Learned estimates of DFT results for materials that may not exist (not first-principles results).

With an ML model of the study of adsorption in HSE06+D4 (starting from r2SCAN+rVV10's structures), we obtain for a (11-1)-oriented surface of Rb3GeTe3 [C2/c] a HSE06-D4 adsorption energy of CO of -0.32 eV.

Calculations on the β-Al0.5In0.5GaO3/β-Al0.5In0.25Ga1.25O3 heterojunction, strained to β-Al0.5Ga1.5O3 (010) with an ML model of a dielectric-dependent hybrid + SOC (remark: this method failed a lab check) yield a conduction band offset Ec(second layer) − Ec(first layer) of 0.37 eV.

Calculations on glassy Sn–Si–In–O (29.3 at.% Sn, 2.4 at.% Si, 2 at.% In and 66.3 at.% O) with ML-r2SCAN with HSE06's shift (remark: a learned potential made the glass; this method failed a lab check) yield an estimated optical band gap Eg from the Tauc plot of 2.30 eV.

Calculations on glassy Ge–In–Ti–O (29.1 at.% Ge, 3 at.% In, 1.7 at.% Ti and 66.2 at.% O) with ML-r2SCAN+rVV10 (remark: a learned potential made the glass) yield a tensile modulus of 48.1 GPa.

With ML-r2SCAN, we obtain for Nb3MoPdHg3Ge2 [Pnma] an estimated E_gap of 0.00 eV.

Calculations on Cu3Au(111) on PbF2(110) (fluorite structure) with ML-r2SCAN+rVV10 with HSE06 band edges yield an Ec − EF at the interface of 2.53 eV.

With ML-r2SCAN, we obtain for Ca3Ho2Mg2Sn13H12Ru2 [P2/m] an incompressibility of 54 GPa.

Calculations on a F interstitial in AgRhF6 [P-1] with ML-HSE06 (remark: further charges may be stable) yield a (1+/0) defect level above the top of the valence band of 0.42 eV.

With ML-r2SCAN, we obtain for MgTi4Cd2O11 [P43212] an estimated E_gap of 3.28 eV.

Calculations on BL TaTe4Cl with ML-r2SCAN+rVV10 (remark: this method failed a lab check) yield a W_sep of 0.308 J/m^2.

Calculations on the a-La0.7In0.3O1.5–SiGe interface with ML-r2SCAN with hybrid band edges (remark: a learned potential made the glass; this method failed a lab check) yield a conduction band offset Ec(insulator) − Ec(semiconductor) of 1.17 eV.

With ML-r2SCAN, we obtain for a (131)-oriented surface of La2AgAuCd [Cmmm] an E_surf of 0.83 J/m^2.

With ML-HSE06 + SOC, we obtain for In0.5Ga0.5P/In0.125Al0.125Ga0.75As on GaAs(001) (remark: this method failed a lab check) a conduction band offset Ec(second layer) − Ec(first layer) of -0.20 eV.

Calculations on a (110)-oriented surface of Y2HfO5 [C2/c] with ML-r2SCAN yield an E_surf of 1.20 J/m^2.

With ML-HSE06 + SOC, we obtain for the GaAs0.9375P0.0625/In0.8125Al0.1875P heterojunction, strained to ZnSe (001) (remark: this method failed a lab check) a valence band offset Ev(first layer) − Ev(second layer) of 0.43 eV.

Calculations on an In atom occupying a Sb lattice site in magnesium antimonide (Mg3Sb2) [P-3m1] (at the chemical potential limit most favorable to the defect) with ML-r2SCAN+rVV10 with HSE06 band edges (remark: further charges may be stable) yield a defect formation energy at mid-gap of 1.31 eV.

Calculations on Al0.375Ga0.625N/Mg0.3125Zn0.6875O on ZnO(0001) with ML-HSE06 + SOC (remark: this method failed a lab check) yield a conduction band offset Ec(second layer) − Ec(first layer) of -0.32 eV.

Calculations on Th2Ti5MoC8 [Pmmm] with ML-r2SCAN yield an estimated E_gap of 0.00 eV.

Calculations on the a-Nb0.7Ge0.3O2.35–InAlAs2 interface with ML-r2SCAN with hybrid band edges (remark: a learned potential made the glass; this method failed a lab check) yield a conduction band offset Ec(insulator) − Ec(semiconductor) of 0.58 eV.

Calculations on a (011)-oriented surface of ReHCl6 [P-1] with ML-r2SCAN+rVV10 yield a VBM depth below vacuum of 7.05 eV.

Calculations on the Au (111)/Li3Sb (111) contact with ML-r2SCAN+rVV10 with HSE06 band edges (remark: this method failed a lab check) yield an Ec − EF at the interface of 0.93 eV.

With ML-r2SCAN+rVV10, we obtain for the (100) surface of YSc2Te4Rh2Au [Amm2] an E_surf of 0.82 J/m^2.

Calculations on the a-Ga2O3–GaSb interface with ML-r2SCAN with hybrid band edges (remark: a learned potential made the glass; this method failed a lab check) yield a conduction band offset Ec(insulator) − Ec(semiconductor) of 0.02 eV.

Calculations on a (0001)-oriented surface of Ti13W4N19 [P-3m1] with ML-r2SCAN yield an E_surf of 0.48 J/m^2.

Calculations on a (111)-oriented surface of Sr3ZrCu7 [F-43m] with ML-r2SCAN+D4 yield an E_surf of 0.69 J/m^2.

With ML-r2SCAN, we obtain for glassy FeSiB (atomic ratio Fe:Si:B = 60:26:14) (remark: a learned potential made the glass) a mass density of 6.50 g cm⁻³.

Calculations on Rh(111) on Ti-ended Ti2SnC(0001) (211 MAX structure) with ML-r2SCAN+rVV10 (remark: this method failed a lab check) yield an ideal work of separation of 6.11 J/m^2.

Calculations on ordered La3In0.5Al0.5 [P4/mmm] with ML-r2SCAN yield an incompressibility of 36.7 GPa.

Calculations on the SrSn (010)/pyrite-type AuSb2 (100) contact with ML-r2SCAN+rVV10 with HSE06 band edges (remark: this method failed a lab check) yield an Ec − EF at the interface of 0.22 eV.

Calculations on amorphous Al0.6Si0.4O1.7 on Ge7Sn with ML-r2SCAN with hybrid band edges (remark: a learned potential made the glass; this method failed a lab check) yield a conduction band offset Ec(insulator) − Ec(semiconductor) of 3.92 eV.

Calculations on R-3m As(0001) on P63/mmc BaNiO3(11-20) with ML-r2SCAN+rVV10 (remark: this method failed a lab check) yield an ideal work of separation of 0.59 J/m^2.

Calculations on Mg2HgSe3 [Cc] with ML-r2SCAN yield a shear modulus of 16.1 GPa.